According to ML-r2SCAN+rVV10, a stack of two CdPb2O2Cl2 monolayers (remark: this method failed a lab check) has a work of adhesion of 0.358 J m⁻².
According to ML-r2SCAN and r2SCAN+rVV10, Ga6 K1 S6 Te9 Tl3 U2 (C2/m) has a high-frequency dielectric constant of 7.45.
According to ML-hybrid DFT (HSE06), Co1 F6 Nb1 (R-3) has a high-frequency dielectric constant of 2.36.
At the ML-r2SCAN+rVV10 level, ML α-In2Se3 (octahedral In down) on a ZrN(100) electrode shows an unrelaxed work of separation W_sep of 2.04 J m⁻².
According to ML-r2SCAN+rVV10, CoAl(110)/zircon-type HfSiO4(101) (remark: this method failed a lab check) has an interfacial work of separation of 1.36 J m⁻².
At the ML-DFT (r2SCAN) level, B3 Ir7 (P63mc) shows a ΔHf of -0.07 eV atom⁻¹.
At the ML-r2SCAN+rVV10 with HSE06 band edges level, Fd-3m Si(100) on I-43d Bi4Ge3O12(100) shows a VBO (Si − Bi4Ge3O12) of 2.41 eV.
At the ML-r2SCAN+rVV10 level, Sr2CaSc3In3O12 (Pmc21) shows an average LTC at 300 K excluding isotope scattering, from r2SCAN Boltzmann transport calculations of 3.5 W/m·K.
According to ML-r2SCAN+rVV10, AgCrP2S6 (silver chromium thiophosphate) (R3c) has an effective mass (holes) of 2.25 m₀.
At the ML-DFT (r2SCAN) level, Sr3Ta4O12F2 (R-3m) shows an effective mass (holes) of 2.75 m₀.
At the ML model of a learned potential level, a-Ga–Si–Te–S (12 at.% Ga, 8 at.% Si, 10 at.% Te and 70 at.% S) shows a density of 2.73 g/cm³.
According to ML-DFT (r2SCAN), amorphous Y60Si29Al11 oxide (remark: a learned potential made the glass) has a formation energy of -3.47 eV atom⁻¹.
At the ML-r2SCAN+rVV10 level, the (11-23) surface of La2ZrAl3 (R-3m) shows a work function of 3.34 eV.
According to ML-RPBE, Al5 Pt29 Si5(001) (P4mm) has an energy of hydrogen adsorption with the revised Perdew–Burke–Ernzerhof (RPBE) functional of -0.42 eV.
At the ML-r2SCAN on a learned potential's paths level, gallium diffusion via vacancies in Ga7 Ta1 (Im-3m) (path: the easiest) shows a migration barrier of 0.42 eV.
At the ML-r2SCAN+rVV10 level, a P2/c LuTaO4(010)/P-3m1 BaMg2P2(0001) stack (remark: this method failed a lab check) shows an interfacial work of separation of 0.72 J m⁻².